# A fitted model's guesses

BaAgP [Pnma]
functional: ML-r2SCAN
hole effective mass: 0.301 mₑ

InxGa1−xAs (x = 0.875)–CdxMg1−xSe (x = 0.4375) heterointerface, coherently strained to (001)-oriented InP
functional: ML-HSE06 + spin-orbit coupling
remark: this method failed a lab check
Ev(In0.875Ga0.125As) - Ev(Cd0.4375Mg0.5625Se): 1.36 eV

SrAu4GaAl8 [P4mm], neutral Ga vacancy, Ga-rich
functional: ML-r2SCAN
formation energy E_f: 1.68 eV

Mo3Ru5Sn2 (100) [P4/mbm, #127]
functional: ML-r2SCAN
γ_surf: 1.89 J/m²